# Estimates from a network trained on simulations (not first-principles results)

- Ni12AlAs3 [P4/mmm]: ML-DFT-r2SCAN interband part of Im ε(ω) at a photon energy of 5 eV 8.32